Surrogate-model predictions

At the surrogate r2SCAN+rVV10 level, the hexagonal BN (0001)/Ca$_2$ZnN$_2$ (110) interface shows a work of separation of 0.3 J/m². At the surrogate r2SCAN+rVV10 level, the HfSi$_2$ (001)/Mo$_3$B$_2$ (100) interface shows a work of separation of 4.5 J/m².